Estimates for ideal, clean interfaces

We ran estimated r2SCAN+rVV10 on a LaMg(110)/hexagonal NbN(10-10) stack and found that its ideal work of separation is 2.69 J/m2.
We ran estimated r2SCAN+rVV10 on a TaGe2(0001)/BaSnF6(11-20) stack (remark: this method failed a lab check: work of separation) and found that its ideal work of separation is 0.89 J/m2.
When an Ir4Si5(001)/TlF3(010) stack is calculated with estimated r2SCAN+rVV10 (remark: this method failed a lab check: work of separation), the ideal work of separation is 3.52 J/m2.
We ran estimated r2SCAN+rVV10 on F-43m CdSe(110) on I4/mmm Pr2O2Te(103) and found that its ideal work of separation is 0.63 J/m2.